{"formula": "CaPdO(AsO4)", "sg": "P-1", "xc": "ML-DFT (r2SCAN)", "E_f [eV atom⁻¹]": -1.67}
{"formula": "HfZr2N", "sg": "Immm", "case": "(111) surface", "xc": "ML-DFT (r2SCAN)", "surface energy γ [J/m2]": 1.94}
{"formula": "CuAl3As2Te2", "sg": "P-4m2", "case": "(001) surface, from the bulk band edges", "xc": "ML-DFT (r2SCAN)", "IP [eV]": 4.73}
{"formula": "Si–Al–Zn–O glass (20.5 at.% Si, 10.1 at.% Al, 6.7 at.% Zn and 62.8 at.% O)", "xc": "ML-r²SCAN+rVV10", "remark": "a learned potential made the glass", "density ρ [g/cc]": 2.83}
{"formula": "Hf3Ga/a-HfO2 stack", "xc": "ML-DFT (r2SCAN)", "remark": "a learned potential made the glass; this method failed a lab check", "WF_eff [eV]": 3.51}
{"formula": "Fm-3m NaCl(110) on I4/mmm SrO2(001)", "xc": "ML-r²SCAN+rVV10", "remark": "this method failed a lab check", "work of separation per unit area [J/m2]": 0.36}
{"formula": "NaSrCrS3", "sg": "Cm", "xc": "ML-r²SCAN+rVV10", "remark": "without LO-TO splitting", "highest phonon wavenumber at q = 0 (without LO–TO splitting) [cm^-1]": 362}
{"formula": "Ba3Co(CN)3", "sg": "P63/m", "xc": "ML-r²SCAN+rVV10", "predicted E_gap [eV]": 0.71}
{"formula": "Sr3Sn2Ge2As9", "sg": "Cmcm", "xc": "ML-DFT (r2SCAN)", "K_0 [GPa]": 47.1}
{"formula": "Fe(110)/rock salt-type KBr(001) interface", "xc": "ML-r²SCAN+rVV10 with HSE06 band edges", "n-SBH [eV]": 1.86}
{"formula": "Ba-I", "case": "dilute limit of Sc doping", "xc": "ML-DFT (r2SCAN)", "impurity solution energy relative to its pure element [eV]": 0.96}
{"formula": "SrLa3SbTe3", "sg": "R3m", "xc": "ML-r²SCAN+rVV10", "predicted E_gap [eV]": 0.00}
{"formula": "BaRaPd2F8", "sg": "P21/c", "xc": "ML-DFT (r2SCAN)", "K_0 [GPa]": 45.9}
{"formula": "GaS2", "sg": "P21/c", "case": "vacancy on the S sublattice, growth conditions giving the lowest defect formation energy", "xc": "ML-r²SCAN+rVV10 with HSE06 band edges", "remark": "further charges may be stable", "defect formation energy at mid-gap [eV]": 0.62}
{"formula": "Al–Mg–Bi–O glass (19.3 at.% Al, 18.8 at.% Mg, 5.7 at.% Bi and 56.2 at.% O)", "xc": "ML-r²SCAN+rVV10", "remark": "a learned potential made the glass", "E [GPa]": 114}
{"formula": "AlIn2Sb6As3Se12S6", "sg": "P1", "xc": "ML-r²SCAN+rVV10", "K_0 [GPa]": 22.3}
{"formula": "W3Ru on amorphous SiO2", "xc": "ML-DFT (r2SCAN)", "remark": "a learned potential made the glass; this method failed a lab check", "WF_eff [eV]": 4.24}
{"formula": "Eu2CeNiO6", "sg": "P21/c", "xc": "ML-DFT (r2SCAN)", "K_0 [GPa]": 154}
{"formula": "BiAlSe3", "sg": "Pm", "xc": "ML-DFT (r2SCAN)", "isotopically pure average lattice thermal conductivity at 300 K (r2SCAN, BTE) [W m⁻¹ K⁻¹]": 1.50}
{"formula": "SiAsTe glass (atomic ratio Si:As:Te = 15:30:55)", "xc": "an ML model of a learned potential", "density ρ [g/cc]": 4.83}
{"formula": "MgAl2C2", "sg": "P-3m1", "case": "Sn atom occupying a Mg lattice site, growth conditions giving the lowest defect formation energy", "xc": "ML-r²SCAN with HSE06 band edges", "remark": "further charges may be stable", "defect formation energy at mid-gap [eV]": 2.35}
{"formula": "C16H22CdHf4O8", "sg": "P-1", "xc": "ML-r²SCAN+rVV10", "hole effective mass [m_0]": 8.6}
{"formula": "In0.25Ga0.75P/In0.1875Ga0.8125P interface (substrate: GaAs(001))", "xc": "ML-HSE06 + spin-orbit coupling", "remark": "this method failed a lab check", "valence-band edge of In0.25Ga0.75P above that of In0.1875Ga0.8125P [eV]": -0.03}
{"formula": "amorphous Zn41In21Si19As19 oxide", "xc": "ML-DFT (r2SCAN)", "remark": "a learned potential made the glass", "DC dielectric constant": 10.7}